These calculated values have been blurred a little, so none is exact

formula & symmetry & case & method & remark & result \\
\hline
cubic Y2O3 & - & nearest-neighbour pair of Si occupying one Y site and N occupying one O site & approximate HSE06 & - & transition level above valence band (+3/+2) 1.86 eV \\
C & Fd-3m & Ge at a site normally held by C with O occupying one C site as its nearest neighbour & approximate HSE06 & - & -1/-2 ionization level above the VBM 4.58 eV \\
theta-Al2O3 & - & F on O's site next to Hf on Al's site & approximate HSE06 & - & (0/-1) level measured from the valence band maximum 4.78 eV \\
zinc-blende GaAs & - & Se-on-As substitution next to Ga on the As sublattice & approximate HSE06 & at or just beyond a band edge in HSE06 & (+2/+1) level measured from the valence band maximum -0.17 eV \\
orthorhombic Si2N2O & - & Al on Si's site next to interstitial H & approximate HSE06 & - & transition level above valence band (+1/0) 0.21 eV \\
BN & F-43m & C_B-S_N complex & approximate HSE06 & C_B–S_N(0) can rearrange into a lower defect; C_B–S_N can rearrange into a lower defect & transition level above valence band (+1/0) 4.73 eV \\
monoclinic Ga2O3 & - & fluorine atom occupying an oxygen site paired with a Li_Ga substitution & approximate HSE06 & - & (+1/0) level measured from the valence band maximum 0.51 eV \\
monoclinic HfO2 & - & single La atom replacing Hf directly beside an interstitial Cu atom & approximate HSE06 & - & E(0/-2) − E_VBM 5.15 eV \\
HfSiO4 & I41/amd & Si substituting for Hf next to the Si_Hf substitutional defect & approximate HSE06 & - & +3/+2 level, VBM-referenced 0.68 eV \\
zinc-blende GaP & - & complex of substitutional Te on the P site and S substituting for P at nearest-neighbour separation & approximate HSE06 & the host may rearrange around S_P–Te_P(0) & E(+2/0) − E_VBM 1.34 eV \\
HfZrO4 & Pc & N on the O sublattice as a nearest neighbour of Y occupying one Hf site, an ordered alloy & approximate HSE06 & N_O–Y_Hf(+1) is lower with its parts further apart & position of the +1/0 level above the VBM 2.13 eV \\
wurtzite GaN & P63mc & first-neighbour pair formed by As substituting for N and an extra Li atom between lattice sites & approximate HSE06 & - & energy of the +2/+1 transition above the valence band top -0.02 eV \\
α-Ge & - & substitutional bismuth on the germanium sublattice paired with a vacancy on the germanium site & approximate HSE06 & - & location of ε(-1/-2) above the valence band edge 0.41 eV \\
α-quartz SiO2 & - & P on Si's site next to interstitial O & approximate HSE06 & the host may rearrange around P_Si–O_i(-3); P_Si–O_i(-3) may not be converged; at or just beyond a band edge in HSE06 & -1/-3 ionization level above the VBM 7.66 eV \\
InGaZnO4 & P2/m & W_In-V_Zn complex, an ordered alloy & approximate HSE06 & - & transition level above valence band (+2/+1) 0.49 eV \\
zinc-blende ZnSe & F-43m & vacancy of Zn next to a vacancy of Zn & approximate HSE06 & v_Zn–v_Zn can rearrange into a lower defect & transition level for -3/-4 relative to the VBM 2.5 eV \\